Note: every value here is a machine-learned estimate of the named method's result; none was calculated or measured. Some random noise has been added.

In the ML-predicted HSE06 description of germanium containing the Pt_i defect and a single vanadium atom replacing Ge as nearest neighbours, the binding energy (drop in energy from two distant neutral defects to one neutral pair) is 1.1 eV.
Method: ML-predicted HSE06; property: complex binding energy (sum of the two neutral formation energies minus that of the neutral pair); structure: one Cr atom in an interstitial position with Br on the Se sublattice as its nearest neighbour in zinc-blende ZnSe; value: 0.5 eV.
The neutral-pair binding energy for a single vanadium atom replacing Si next to a vacant Ge site in SiGe, ordered as zinc blende (the real alloy is random), according to ML-predicted HSE06, is 2.2 eV.
Going by ML-predicted HSE06, the binding energy for a defect pair in anatase TiO2 with the C_Ti substitutional defect next to the Al-on-Ti substitution (remark: all defects neutral) should be 0.5 eV.
For the Pd(001)/TiO2(110) (rutile structure) interface with Ti at 11.1 atoms per nm² (remark: this method failed a lab check: a work of adhesion's change between two substrates), ML-predicted r2SCAN+rVV10 gives the separation energy per unit area (after relaxation, impurity kept on the side that minimizes the energy) as 3.8 J/m².
With exchange and correlation described by ML-predicted HSE06, the binding energy (separated minus paired, all defects neutral) for a complex of H substituting for Te and a vacancy on the Cd sublattice at nearest-neighbour separation in CdTe (F-43m) is 1.1 eV.
